# Properties predicted by machine learning (not simulated directly)

[ML-r²SCAN] Zr15In17MoAu6 in Pm: volume = 21.6 Å³ per atom
[ML-r²SCAN] Al2C3 in P-3m1, no. 164: volume = 10.8 Å³ per atom
[ML-r2SCAN+rVV10] C4H7InO8 in Ibam: volume = 9.57 Å³ per atom
[ML-r2SCAN+rVV10] NaRb2YBr6 in R3, no. 146: volume = 34.9 Å³ per atom
[ML-r2SCAN+rVV10] Au2Hf3 in I4/mmm, no. 139: volume = 19.6 Å³ per atom
[ML-r²SCAN] Zr3Si2N2 in P-3m1, no. 164: volume = 15.0 Å³ per atom
[ML-r2SCAN+rVV10] Ba4Au2Br in R-3m, no. 166: volume = 42.1 Å³ per atom
[ML-r²SCAN] La2CoSi2 in P2/c, no. 13: volume = 22.5 Å³ per atom
[ML-r²SCAN] SrZr2InSn in I4mm, no. 107: volume = 28.0 Å³ per atom
[ML-r²SCAN] YTbO2 in P3m1, no. 156: volume = 17.6 Å³ per atom
[ML-r²SCAN] MgAlIrS4 in Imma: volume = 18.6 Å³ per atom
[ML-HSE] Sr2MgSnO6 in I4/m, no. 87: volume = 12.6 Å³ per atom